Machine-learning estimates, not calculations

Formula  Method  Work of separation (WoS) [J/m2]
HfMo2(111)/MgPd(111)  ML-predicted r²SCAN+rVV10  3.62